{"formula": "amorphous SiO₂/HfO₂ with a mixed-oxide dipole layer (50% Sn, 50% Zr)", "xc": "ML-r²SCAN", "remark": "a learned potential made the glass; this method failed a lab check; the HfO2 is largely crystalline", "ΔV_th [V]": -0.101}
{"formula": "amorphous SiO2/HfO2 with an oxide layer of 50% Ca and 50% Zr", "xc": "ML-r²SCAN", "remark": "a learned potential made the glass; this method failed a lab check; the HfO2 is largely crystalline", "ΔV_th [V]": -0.494}
{"formula": "amorphous SiO₂/HfO₂ with a mixed-oxide dipole layer (75% Dy, 25% Hg)", "xc": "ML-r²SCAN", "remark": "a learned potential made the glass; this method failed a lab check; the HfO2 is largely crystalline", "ΔV_th [V]": -0.661}
{"formula": "amorphous SiO2/HfO2 with an oxide layer of 50% Gd and 50% Sr", "xc": "ML-r²SCAN", "remark": "a learned potential made the glass; this method failed a lab check; the HfO2 is largely crystalline", "ΔV_th [V]": -0.859}